Y21Nb7CoNiRh14 (P-3m1); ML-DFT-r2SCAN; second-order elastic constant C13: 74 GPa
Mo on N-terminated diamond(111); ML-r2SCAN with HSE06 band edges (remark: this method failed a lab check); hole injection barrier: 3.32 eV
Li2ZrF6 (P21/c); ML-r2SCAN with spin–orbit coupling; spin splitting of the valence band: 0.00 meV
RaFe2(P2O7)2 (P-1), at 300 K; ML-r2SCAN+U; frequency below which phonons contribute 50% of κL: 60.2 cm^-1